Machine-learning estimates, not calculations

ML-HSE06 predicts that the Be_Zr-H_i pair in monoclinic ZrO2 (remark: shallow levels aren't counted) has a -1/-3 level, VBM-referenced of 4.67 eV.